These calculated values have been blurred a little, so none is exact.

The approximate HSE binding energy (positive if they attract) (between neutral defects) for S on O's site next to a vacancy of O in wurtzite ZnO (P63mc) is 0.65 eV.
Based on approximate HSE, the binding energy (positive if they attract) (between neutral defects) for a defect pair of substitutional Ba on the Hf site and substitutional Sc on the Hf site in m-HfO₂ (remark: the host may rearrange around Ba_Hf–Sc_Hf(0); the host may rearrange around Ba_Hf(0)) is estimated at about 1.36 eV.
The short answer is that the approximate r2SCAN (VASP, relaxed) segregation energy from the bulk for the indium dopant replacing silicon at site 1 of atomic plane 2 (coordinated by 4 Si) at the interface between silicon and amorphous Ti₀.₅₀Si₀.₅₀, sample 17 is about -0.98 eV.
For reference, the approximate HSE conduction band offset (In0.5Al0.5As less InP) for the interface of In0.5Al0.5As on InP(001) is about 0.26 eV.
Next is P migration by the interstitial mechanism in HfO2 (Pca21, polar orthorhombic, charge -1), where approximate r²SCAN puts the upper bound on the migration barrier (in all three dimensions) at about 1.9 eV.
Approximate HSE binding energy (positive if they attract) (between neutral defects) for a defect pair of substitutional Al on the Ga site and substitutional As on the N site in GaN: about 0.44 eV.
In the approximate HSE description of carbon occupying Ge or Si lattice sites at the interface of germanium on (111)-oriented silicon (at a coverage of 1.95 × 10¹⁴ atoms cm⁻²), the segregation energy (from the interior of Ge) is -0.2 eV.
Within approximate r2SCAN with HSE06 band edges, the electron barrier for CaSn3 on 3C-SiC(001) (remark: this method failed its lab check) comes to about 0.37 eV.
Our approximate LDA (VASP, on a learned potential's structure, mesh ang: 32) estimate of the segregation energy per defect for a (10-11) grain boundary in Ru with Si in hole 2 is about 0.84 eV.
As for substitutional Sb on Si site 1 (2 Ge and 2 Si neighbors) in layer 5 of the a-Ti₀.₅₀(Si,Ge)0.50/Si₀.₅Ge₀.₅ interface (sample 2), the shift of the electron barrier with approximate r2SCAN (VASP, relaxed, spin orbit: False) comes out at -0.63 eV.
